{"formula": "CaLa2Rh2", "sg": "R-3m", "xc": "ML-DFT (r2SCAN)", "longitudinal sound speed [km/s]": 3.18}
{"formula": "Pb2LaNbO6", "sg": "P2_1/c", "xc": "ML-r²SCAN+U", "longitudinal sound speed [km/s]": 4.41}
{"formula": "V6MoZr", "sg": "Cmmm", "xc": "ML-DFT (r2SCAN)", "longitudinal sound speed [km/s]": 5.43}
{"formula": "Sn2Sc3GeS8", "sg": "R-3m", "xc": "ML-DFT (r2SCAN)", "longitudinal sound speed [km/s]": 4.94}
{"formula": "BaCuF5", "sg": "P2_12_12_1", "xc": "ML-r²SCAN+U", "longitudinal sound speed [km/s]": 4.00}
{"formula": "Pd5Au2In", "sg": "I4/mmm", "xc": "ML-DFT (r2SCAN)", "longitudinal sound speed [km/s]": 4.09}
{"formula": "Ba2AgFe7", "sg": "P-4m2", "xc": "ML-DFT (r2SCAN)", "longitudinal sound speed [km/s]": 3.51}
{"formula": "lanthanum monogermanide", "sg": "I4_1/amd", "xc": "ML-DFT (r2SCAN)", "longitudinal sound speed [km/s]": 4.07}
{"formula": "KCoC4O4", "sg": "C2/c", "xc": "ML-DFT (r2SCAN)", "longitudinal sound speed [km/s]": 3.06}
{"formula": "Ca2Ag2Ge", "sg": "C2/c", "xc": "ML-DFT (r2SCAN)", "longitudinal sound speed [km/s]": 3.89}
{"formula": "Y4AsP2", "sg": "Cmcm", "xc": "ML-DFT (r2SCAN)", "longitudinal sound speed [km/s]": 5.45}
{"formula": "BaAg2BS4", "sg": "I-42m", "xc": "ML-DFT (r2SCAN)", "longitudinal sound speed [km/s]": 4.41}
{"formula": "Fr3Nb2O7Br", "sg": "P6_3/mmc", "xc": "ML-DFT (r2SCAN)", "longitudinal sound speed [km/s]": 3.10}
{"formula": "CrLa2GaC", "sg": "P4/mmm", "xc": "ML-DFT (r2SCAN)", "longitudinal sound speed [km/s]": 4.71}
{"formula": "BaSrCu7Ge3Te12", "sg": "Cmcm", "xc": "ML-r²SCAN+rVV10", "longitudinal sound speed [km/s]": 3.43}
{"formula": "NiGa2InAl", "sg": "I4mm", "xc": "ML-DFT (r2SCAN)", "longitudinal sound speed [km/s]": 4.53}